Estimated by a model fitted to DFT

## Fm-3m Pd(110) on C2/c LaNbO4(22-1)
ML-predicted r2SCAN+rVV10 results
remark: this method failed a lab check: work of separation
W_sep: 1.25 J m-2

## TiSi₂(010) (Cmcm) on ScNi₂(100)
ML-predicted r2SCAN+rVV10 results
W_sep: 4.45 J m-2

## F-43m ZnS(110) on P-3m1 CaMg2N2(0001)
ML-predicted r2SCAN+rVV10 results
W_sep: 0.78 J m-2

## cubic ZnS(110) on CaPtO₃(110)
ML-predicted r2SCAN+rVV10 results
W_sep: 1.75 J m-2

## Ba₃As₂O₈(011̄2) on Li₂AgSb(110)
ML-predicted r2SCAN+rVV10 results
W_sep: 0.8 J m-2

## FeNi₃(110) on RbAlF₄(001)
ML-predicted r2SCAN+rVV10 results
remark: this method failed a lab check: work of separation
W_sep: 0.13 J m-2

## YNi₂(111) on CaCd₂As₂(101̄1)
ML-predicted r2SCAN+rVV10 results
remark: this method failed a lab check: work of separation
W_sep: 2.13 J m-2

## Fm-3m NbN(100) on Pm-3m CoAl(110)
ML-predicted r2SCAN+rVV10 results
W_sep: 2.61 J m-2

## Cr(100) on TlF₃(010)
ML-predicted r2SCAN+rVV10 results
remark: this method failed a lab check: work of separation
W_sep: 5.62 J m-2

## Mo₃Te₄(112̄0) on LiZnP(110)
ML-predicted r2SCAN+rVV10 results
remark: this method failed a lab check: work of separation
W_sep: 0.49 J m-2

## YH₂(111) on NbP(001)
ML-predicted r2SCAN+rVV10 results
W_sep: 2.83 J m-2

## Bi₄Ge₃O₁₂(110) on RbI(110)
ML-predicted r2SCAN+rVV10 results
W_sep: 0.62 J m-2

## I4/mmm TiGa3(101) on Pm-3m TmIn3(110)
ML-predicted r2SCAN+rVV10 results
W_sep: 2.22 J m-2

## Hf₂S(101̄2) on Ni₂Ge(100)
ML-predicted r2SCAN+rVV10 results
W_sep: 3.7 J m-2

## BaPd(010) on TiAl(110)
ML-predicted r2SCAN+rVV10 results
W_sep: 1.03 J m-2

## FeNi(001) on IrO₂(100)
ML-predicted r2SCAN+rVV10 results
W_sep: 4.47 J m-2

## C2/m Hf2Te(001) on P6/mmm YSi2(11-20)
ML-predicted r2SCAN+rVV10 results
W_sep: 1.22 J m-2

## I41/amd HfSiO4(100) on I4/mmm Ba2ZnN2(110)
ML-predicted r2SCAN+rVV10 results
W_sep: 0.73 J m-2

## Co₂FeSi(111) on AlB₂(0001)
ML-predicted r2SCAN+rVV10 results
W_sep: 4.12 J m-2

## RbDyS₂(0001) on AgInS₂(101)
ML-predicted r2SCAN+rVV10 results
W_sep: 0.34 J m-2

## CoPt(001) on NbRh₃(111)
ML-predicted r2SCAN+rVV10 results
W_sep: 4.54 J m-2

## ZrTe₃(001) on NbAs(001)
ML-predicted r2SCAN+rVV10 results
W_sep: 2.5 J m-2

## Cmcm LaRh(010) on I4/mmm TiGa3(112)
ML-predicted r2SCAN+rVV10 results
W_sep: 1.97 J m-2

## OsP₂(101) on KTbS₂(101̄4)
ML-predicted r2SCAN+rVV10 results
W_sep: 0.94 J m-2

## P63/mmc MoSe2(0001) on P-3m1 Ba3MgNb2O9(01-11)
ML-predicted r2SCAN+rVV10 results
W_sep: 0.5 J m-2

## Bi₂O₂Se(112) on K₂PtCl₄(201)
ML-predicted r2SCAN+rVV10 results
W_sep: 0.38 J m-2

## HfSi₂(021) on YPt₃(110)
ML-predicted r2SCAN+rVV10 results
W_sep: 4.36 J m-2

## YIr₂(110) on WB₂(0001)
ML-predicted r2SCAN+rVV10 results
W_sep: 5.26 J m-2

## I41/amd Sn(100) on Pnnm FeSe2(001)
ML-predicted r2SCAN+rVV10 results
remark: this method failed a lab check: work of separation
W_sep: 1.13 J m-2

## TaMoN(001) on Cr₃Si(110)
ML-predicted r2SCAN+rVV10 results
W_sep: 3.34 J m-2

## I4/mcm Co2B(211) on I-42d CuAlS2(110)
ML-predicted r2SCAN+rVV10 results
remark: this method failed a lab check: work of separation
W_sep: 1.67 J m-2

## ErMg(110) on RuSb₂(010)
ML-predicted r2SCAN+rVV10 results
remark: this method failed a lab check: work of separation
W_sep: 2.41 J m-2